Estimates, from a fitted model

Columns: ML-estimated forbidden gap [eV]; ML-estimated incompressibility [gigapascals]; ML-estimated thermal conductivity κ [W/mK]
Nb₃Ca₂KTe₁₀: 0.46 29.8 0.66
R3c Li₀.₆Na₀.₄NbO₃: 3.73 115 3.17
BeSiAs₂: 1.70 87 63
KScTe2: 1.67 31.9 1.91
PdO₀.₉F₀.₁: 1.01 173 7.0
MgCdSi₀.₆Sn₁.₄As₄: 1.05 62 2.41
Tb₁₀K₃Cl₂₁O₄: 5.12 42.1 0.94
TaLa₃O₇: 4.29 124 1.32
YNa₃O₃: 4.60 73 4.09
H12C4.5Ge0.5SN2: 4.16 10.0 1.91
Li₀.₂₆Zn₀.₇₄Ge₁.₂Ga₀.₈N₃: 3.18 166 12.4
La₁.₉₉Gd₀.₀₁O₂S: 4.54 101 5.8
Ge0.95Se0.94Te0.06: 1.04 34.3 1.11
Li2CuSn3S8: 1.24 56 1.36
Cs₃SmP₂O₈: 6.69 46.1 1.14
Cs1.8Rb0.2TiCl6: 2.48 12.6 0.59